Estimated by a model fitted to DFT

film of Sb(0001) on ZrSi(111) (FeB type)
functional: ML-predicted r2SCAN+rVV10
remark: this method has passed no lab check, and failed one on pairs that react
separation work: 1.09 J/m2

PdTe2(0001)/GaGeTe(0001)
functional: ML-predicted r2SCAN+rVV10
remark: this method failed a lab check: work of separation
ideal work of separation (W_sep): 0.36 J/m2